These calculated values have been blurred a little, so none is exact

Calculations on tin at the hafnium position paired with titanium at the hafnium position (Sn$_\text{Hf}$–Ti$_\text{Hf}$) in monoclinic hafnium oxide with approximate HSE06 yield a binding energy (positive if bound) for (Sn$_\text{Hf}$–Ti$_\text{Hf}$)$^{×}$ formed from Sn$_\text{Hf}^{×}$ + Ti$_\text{Hf}^{×}$ of -0.05 eV.
With approximate HSE06, we obtain for boron at the silicon position paired with an oxygen interstitial (B$_\text{Si}$–O$_\text{i}$) in 4H-silicon carbide (remark: B_Si–O_i can rearrange into a lower defect) a binding energy (positive if bound) for neutral pair from neutral constituents of 1.47 eV.
Calculations on Fe on Ga's site next to Zn on Ga's site in wurtzite GaN (P63mc) with approximate HSE06 yield a binding energy (positive if bound) for neutral pair from neutral constituents of 0.15 eV.